A fitted model's guesses for real and hypothetical materials (not first-principles results).

Formula  Space group  Functional  E_form [eV atom⁻¹]
Al3Sc9O20  C2/m  ML-r²SCAN  -3.40